Output of a DFT surrogate (not calculations):

With ML-r2SCAN, we obtain for a single antimony impurity atom in niobium metal (Nb) an impurity solution energy relative to its pure element of -1.06 eV.